{"compound": "tetragonal Nb₃TcSbMo₃", "space_group": "No. 139", "method": "ML-r²SCAN", "Young modulus [GPa]": 245}
{"compound": "triclinic Mg₁₈GaTa₅Zr₁₅N₄₀", "space_group": "No. 1", "method": "ML-r²SCAN", "Young modulus [GPa]": 338}